Estimates, from a fitted model

Columns: ML-estimated in-plane lattice constant [Å]; ML-estimated mean atomic volume [Å³]; ML-estimated bulk modulus [GPa]; ML-estimated melting point [kelvin]
cubic Y6Ge2PtO9 (Fm-3m, #225) 9.6 14.69 140 2253
SrCoV2Ag2O8 (P-3) 6.28 13.12 90 1310
cubic K2.97Na0.03NdI6 (Fm-3m, #225) 11.7 45.6 11 866
cubic Ti3V2Fe3O12 (Ia-3d, #230) 9.6 10.77 150 1696
tetragonal KCa0.95Ba0.05Fe4As4 (P4/mmm, #123) 3.84 19.07 58 1461
Ge2Te (I4/mmm) 4.07 25.4 37 821
rhombohedral Ge2Sb2SeS4 (R-3m, #166) 4.46 23.5 39 842
cubic Ni2VPC6O9 (P-43m, #215) 9.6 15.55 42 999
tetragonal SrLa2In2O7 (P4_2/mnm, #136) 5.03 14.66 140 2089
cubic HoHAu2 (Fm-3m, #225) 6.02 16.11 110 1418
Ni3W (P63/mmc) 4.87 11.86 240 1750
rhombohedral Li8SbZn2 (R-3m, #166) 6.14 17.42 26 781
cubic TiFeIr0.0125Co0.2375Sb (F-43m, #216) 6.4 16.37 140 1557
Rb1.5Na0.5PdC2 (P-3m1) 5.29 24.7 33 1058
tetragonal SnPPd5 (P4/mmm, #123) 4.04 15.33 160 1433
tetragonal HfTiGe (I4/mmm, #139) 3.92 17.85 130 2281